Estimates, from a fitted model

# ML-estimated bandgap [eV]; ML-estimated thermal conductivity λ [W/(m K)]; ML-estimated polycrystalline Young's modulus [gigapascals]
LiEuF3 | 3.7, 2.85, 100
Zn0.6Hg0.4Se | 1.0, 1.08, 59
Ca2Ta2Mn2Cr3O20 | 1.6, 2.19, 91
Tl0.2Ga2Te1.2Be0.8Se | 1.5, 2.24, 63
Ge0.03Mn0.97O1.92 | 1.1, 15.3, 232
In0.6Ga0.4P | 1.8, 14.1, 101
Eu3Zr2Sb3S13 | 1.1, 0.85, 59
Ni0.95Mn0.05O | 3.7, 18.1, 226